P-3m1 HfSe2(0001) on C2/c Ta2O5(111) by ML-r²SCAN+rVV10 (remark: this method failed a lab check) => work of separation 0.4 J/m²
BiMgK (P4/nmm) by ML-r2SCAN => electronic permittivity by r2SCAN 8
a-HfO$_2$ covered by crystalline Pb$_3$ReN$_4$ by ML-r2SCAN (remark: a learned potential made the glass; this method failed a lab check) => effective work function 4.1 eV
Gd2Al2Si3O12 (I41/acd) by ML-r2SCAN => electronic permittivity by r2SCAN 3.4
amorphous Sb35As12Se29Te24 by an ML model of a learned potential => density 5.5 g/cm³
AgRuY (Cmcm) by ML-r²SCAN+rVV10, from the Fermi surface => mean plasma frequency 3.9 eV
PbAs$_2$F$_{12}$ (P$\bar{4}$m2) by ML-r²SCAN+rVV10 => mean electron mass 1.2 electron masses
amorphous As79Zn21 oxide by ML-r²SCAN+rVV10 (remark: a learned potential made the glass) => Young's modulus 48 GPa
monolayer ZrS2 on Sb(0001) by ML-r²SCAN+rVV10 with HSE06 band edges (remark: this method failed a lab check) => electron barrier 0.3 eV
PdAgRbSe$_5$ (P2$_1$/m) by ML-r2SCAN => mean lattice thermal conductivity with one isotope of each element at 300 K by the Boltzmann equation in r2SCAN 0.6 W/(m K)
TiRh$_2$CoO$_6$ (R3) by ML-r²SCAN+U => shear modulus 79 GPa
GdAs$_3$W$_2$O$_{13}$ (C2) by ML-r²SCAN+U => hole mass 5 m_e
Ir$_6$Mg$_3$Y$_4$Ca$_2$ (Cmc2$_1$) by ML-r2SCAN => estimated band gap 0.0 eV
R-3m KSmS2(0001) on Pnma Mg2SiO4(010) by ML-r²SCAN+rVV10 with HSE06 band edges (remark: 4f levels left out) => valence offset (film less substrate) 4.0 eV
AlAs0.1875P0.625Sb0.1875/Al0.1875Ga0.8125As on Al0.5625Ga0.4375P(001) by ML-HSE06 with spin–orbit coupling (remark: this method failed a lab check) => electron barrier from the first layer into the second 0.6 eV
2L-TaNi$_2$Te$_3$ by ML-r²SCAN+rVV10 (remark: this method failed a lab check) => work of separation 0.35 J/m²
face-centered cubic Ag, (311) face by ML-r²SCAN+rVV10 => work function 4.3 eV
Cu$_2$CTe$_3$ (P1) by ML-r2SCAN => estimated band gap 0.0 eV
HgMgO$_2$ (Pmmn), (100) face by ML-r2SCAN => surface energy 0.5 J/m²
MgNb2Al7O16 (P2), (101) surface by ML-r2SCAN => ionization potential 4.0 eV
ScEr$_6$S$_8$ (Fm$\bar{3}$m) by ML-r2SCAN => resistivity at 300 K 29 μΩ cm
Zn2VO4 (C2/m), O migration by the vacancy mechanism, charge: -2, path: the easiest by ML-r²SCAN+U on a learned potential's paths => migration barrier 0.5 eV
AuAs (P42/mmc), (101) surface by an ML model of the study of adsorption in HSE06 (starting from r²SCAN's structures) => adsorption energy of S by HSE06 0.3 eV
BaTiO$_3$ (110) [P4mm]/WS$_2$ (0001) [P6$_3$/mmc] interface by ML-r²SCAN+rVV10 (remark: this method failed a lab check) => work of separation 0.3 J/m²
VTiK$_4$Br$_{10}$O$_2$ (Pnma) by ML-HSE06 => estimated band gap 1.5 eV
AlTc$_2$Ti$_3$ (Fd$\bar{3}$m) by ML-r2SCAN => energy of formation -0.4 eV per atom
C$_{10}$H$_{15}$La$_5$O$_4$ (P2$_1$) by ML-r²SCAN+rVV10 => estimated band gap 3.0 eV
Ga$_{0.1875}$In$_{0.8125}$As/GaAs interface, pseudomorphic on InP(001) by ML-HSE06 with spin–orbit coupling (remark: this method failed a lab check) => electron barrier from the first layer into the second 0.3 eV
Sn$_2$Pr$_2$O$_7$ (Fd$\bar{3}$m) by ML-r2SCAN => electronic permittivity by r2SCAN 4.2
SrMn2As2 (P-3m1), (10-11) surface by ML-r2SCAN => surface energy 0.6 J/m²
CsGa2P5O16 (Pc), interstitial O by ML-DD-RSH-CAM (remark: further charges may be stable) => transition level above valence band (+1/0) 3.6 eV
AuMo$_3$C (Pm$\bar{3}$m) by ML-r2SCAN => plasma frequency 4.9 eV